orthorhombic Zr5Si [Cmmm, orthorhombic] | ML-PBEsol | shear elastic modulus: 38.8 GPa
rhombohedral ScYB2N4 [R-3m, rhombohedral], temperature: 300 | ML-r2SCAN | Tr(κ_L)/3 of the isotopically pure material at 300 K (BTE, r2SCAN functional): 21.7 W/(m·K)
non-crystalline Se-As-Al (30 at.% As and 10 at.% Al, balance Se) | an ML model of a learned potential | specific mass: 4.16 g/cc
GaAs0.8125Sb0.1875/In0.5Ga0.5As interface grown on GaAs(001) | ML-HSE06 + SOC (remark: this method failed a lab check) | CBO (In0.5Ga0.5As − GaAs0.8125Sb0.1875): -0.34 eV
rhombohedral HfCaN2 [R-3m, rhombohedral] | ML-r2SCAN | predicted VBM–CBM gap: 0.84 eV
monoclinic GaTlLaH5O7(010) surface [P2/c, monoclinic] | ML-r2SCAN+rVV10 | surface energy: 0.59 J m-2
Ir(110)/single-layer ZrNCl junction | ML-r2SCAN+rVV10 with HSE06 band edges (remark: this method failed a lab check) | Φ_Bn: 0.12 eV
Ag(111)/single-layer PdS2 junction | ML-r2SCAN+rVV10 | unrelaxed work of separation W_sep: 0.78 J m-2